ML-HSE gives oxygen-site chlorine in dizinc stannate (P4122) (remark: further charges may be stable) a transition level ε(+/0) measured from the VBM of 3.27 eV.